Machine-learning estimates, not calculations

formula & functional & remark & work of separation [J m⁻²] \\
\hline
BaSb$_2$O$_6$ (11$\bar{2}$0) with a NbIr (101) overlayer & surrogate r2SCAN+rVV10 & this method failed a lab check: work of separation & 2.8 \\
P-6m2 TaN(10-11) on Fd-3m C(111) & surrogate r2SCAN+rVV10 & this method failed a lab check: work of separation & 5.7 \\